Estimates, from a fitted model

For each compound: ML-estimated formation enthalpy [eV per atom]; ML-estimated polycrystalline Young's modulus [gigapascals]; ML-estimated melting point T_m [kelvin]
tetragonal La5Al3 (I4/mcm): -0.38, 59, 1213
LaYb13: -0.05, 25.4, 1077
NiPH3Pb3S8: -0.40, 39.5, 930
CeGe2O6: -2.52, 166, 1559
Fe0.75Mn2.25N1.08: -0.31, 226, 1520
Mn2PHS5: -0.66, 45.2, 1035
Dy6Tl (R-3m): -0.22, 62, 1517
Rh2Ir2O7: -0.87, 233, 1698
HoRbTe2: -1.58, 45.2, 1587
KSi3 (I4/mcm): -0.06, 49.4, 994
ZrSnO4: -2.90, 234, 2331
monoclinic Sr5BO6 (C2/m): -3.10, 126, 2052
ErSiBr7: -1.46, 15.5, 561
cubic silicon(II) oxide (SiO) (Fm-3m): -1.73, 126, 1099
RbGeO2: -1.91, 53, 1153
Er2InY3S10Hg: -1.85, 73, 1537
RbCSSb: -0.28, 18.7, 709
Yb22La3: -0.06, 25.4, 1064
Ce3Ho3Ag7Ge7: -0.62, 116, 1578
VBi: -0.03, 94, 1311
Eu0.8Ba0.2O: -3.13, 126, 2205
Rb6Ge22C: -0.11, 57, 801
Dy3ZnBr11: -1.95, 22.6, 807
Nb2Pd: -0.19, 171, 1872